Estimated by a model fitted to DFT

Q: What does ML-estimated HSE06 give for the Li_i defect adjacent to the Co_i defect in bixbyite Y2O3?
A: The pair binding energy for a Fermi level at the conduction band's bottom is 0.07 eV.

Task: estimate the ML-estimated HSE06 result for a nearest-neighbor pair of substitutional Ta on the Zr sublattice and a C_Zr substitution in monoclinic ZrO2 (remark: shallow levels aren't counted).
Answer: position of the +4/+3 level above the VBM 0.23 eV

Task: estimate the estimated HSE06 result for substitutional In next to the vanadium interstitial in diamond cubic silicon (Fd3̄m, #227).
Answer: pairing energy for In_Si⁻ + vanadiumᵢ⁺ → (In_Si–vanadiumᵢ)⁰ (positive if bound) 0.7 eV

Task: estimate the estimated HSE06 result for the +1 state of the Cr_Si-V_Si pair in SiC (4H).
Answer: migration barrier 5.73 eV

Q: What does ML-HSE06 give for interstitial Be next to interstitial N in θ-Al2O3?
A: The binding energy (positive if they attract) (between neutral defects) is 3.02 eV.

Q: What does ML-predicted HSE06 give for a nearest-neighbor pair of a Li atom at an interstitial site and an Y_Si substitution in α-quartz SiO2?
A: The energy lowering upon pairing, Y_Si(-1) + Li_i(+1) → Y_Si–Li_i(0) is 1.51 eV.

Task: estimate the estimated HSE06 result for interstitial H paired with a Na interstitial in monoclinic HfO2.
Answer: pair binding energy (H_i(-1) + Na_i(+1) → H_i–Na_i(0)) 0.54 eV

Q: What does ML-estimated HSE06 give for a F_i interstitial beside a sulfur atom occupying a nitrogen site in hexagonal GaN?
A: The charge-conserving binding energy for S_N(+1) + F_i(-1) → S_N–F_i(0) is 0.67 eV.

Q: What does ML-predicted HSE06 give for an extra Ga atom between lattice sites with the Li_i defect as its nearest neighbour in β-Ga2O3 (remark: shallow levels aren't counted)?
A: The (+2/0) level measured from the valence band maximum is 4.13 eV.

Task: estimate the estimated r2SCAN result for interstitial In [+3] in ZrSiO4 (I41/amd) (zircon-type).
Answer: energy barrier for diffusion (excluding formation) 0.37 eV

Q: What does ML-estimated HSE06 give for La occupying one In site as a nearest neighbour of the La-on-In substitution in zinc-blende InP?
A: The Fermi-level-dependent binding energy at the valence band's top is -0.07 eV.

Q: What does ML-predicted HSE06 give for the 1NN complex of O occupying one N site with the Fe interstitial in h-BN (P63/mmc)?
A: The binding energy (positive if they attract) (Fermi level at the conduction band's bottom) is 2.9 eV.